Estimates for ideal, clean interfaces

[ML-r²SCAN+rVV10] hexagonal NdGa2 (0001)/hexagonal AuSn (10-10) junction: interfacial work of separation = 2.22 J/m2
[ML-r²SCAN+rVV10] rhombohedral BaTiO3 (11-20)/β-K2SO4 (100) junction: interfacial work of separation = 0.51 J/m2
[ML-r²SCAN+rVV10] P-3m1 CaCd2Sb2(0001) on F-43m CdS(110): interfacial work of separation = 0.63 J/m2
[ML-r²SCAN+rVV10] hexagonal BaAg5 (10-10)/trigonal Ho2O2Se (01-11) junction (remark: this method failed a lab check: work of separation): interfacial work of separation = 1.15 J/m2
[ML-r²SCAN+rVV10] cubic CoSi (111)/hexagonal GaN (10-10) junction (remark: this method failed a lab check: work of separation): interfacial work of separation = 2.74 J/m2
[ML-r²SCAN+rVV10] cubic ZrN (100)/half-Heusler LiZnN (100) junction (remark: this method failed a lab check: work of separation): interfacial work of separation = 1.54 J/m2
[ML-r²SCAN+rVV10] Im-3m Na(110) on P4/mmm FePt(101): interfacial work of separation = 1.59 J/m2
[ML-r²SCAN+rVV10] pyrite-type PdSb2 (110)/cubic MgPd (110) junction: interfacial work of separation = 2.02 J/m2
[ML-r²SCAN+rVV10] orthorhombic RuGa2 (001)/cubic Ge (111) junction: interfacial work of separation = 2.15 J/m2
[ML-r²SCAN+rVV10] tetragonal CuAu (110)/β-YSF (10-10) junction (remark: this method failed a lab check: work of separation): interfacial work of separation = 0.68 J/m2
[ML-r²SCAN+rVV10] cubic PtSn2 (110)/tetragonal Nb3B2 (110) junction: interfacial work of separation = 3.3 J/m2
[ML-r²SCAN+rVV10] Fm-3m Cu(111) on Fd-3m LiGa(111): interfacial work of separation = 1.75 J/m2